Surrogate-model predictions for known or invented materials (not first-principles results):

Calculations on I-4 Ni3P(100) on P3121 AlPO4(0001) with ML-r2SCAN+rVV10 with HSE06 band edges (remark: this method failed a lab check) yield a p-type Schottky barrier height of 4.13 eV.